Surrogate-model predictions (not first-principles results)

NiBi2 on c-BN(001) | ML-r2SCAN | interface energy 4.91 J m⁻²
AlAs(110) covered by Ni₂Si | ML-r2SCAN | interface energy 1.50 J m⁻²
ZrVSi on Si(111) | ML-r2SCAN | interface energy 0.74 J m⁻²
GaAs(001) covered by MgEr | ML-r2SCAN | interface energy -1.94 J m⁻²
Ni3Sn4 on ZnS(110) | ML-r2SCAN | interface energy 1.02 J m⁻²
ScNiGa2 on GaN(000-1) | ML-r2SCAN | interface energy 0.44 J m⁻²
HfNi2Si2 on H-terminated diamond(111) | ML-r2SCAN | interface energy 0.90 J m⁻²
Hf on AlGaN2(000-1) | ML-r2SCAN | interface energy -2.82 J m⁻²
AlP(001) covered by VP₄ | ML-r2SCAN | interface energy 1.24 J m⁻²
W2B on 4H-SiC(0001) | ML-r2SCAN | interface energy 2.84 J m⁻²
InAs(110) covered by YCo₅ | ML-r2SCAN | interface energy 0.36 J m⁻²
NiAs on ZnO(10-10) | ML-r2SCAN | interface energy 1.28 J m⁻²